A fitted model's guesses for materials that may not exist (not simulated directly)

When amorphous SbTeSe (atomic ratio Sb:Te:Se = 11:58:31) is calculated with ML-r2SCAN with HSE06's shift (remark: a learned potential made the glass; this method failed a lab check), the estimated optical gap E_opt from Tauc extrapolation is 0.62 eV. When ordered Ba0.25Sr0.25Ca0.5AgSb (No. 2) is calculated with ML-HSE06, the estimated energy band gap is 0.40 eV. When bilayer VSiTe3 is calculated with ML-r2SCAN+rVV10 (remark: this method failed a lab check), the work of adhesion is 0.290 J m⁻². When the aluminum–lanthanum anti-site defect pair in La10Y5Al3N18 (No. 12) (charge: 0) is calculated with ML-r2SCAN, the close anti-site pair energy is 2.98 eV.